In₂TlF₉ (C2/m) was studied in ML-DFT (r2SCAN), where its electron effective mass m* equals 0.55 m0.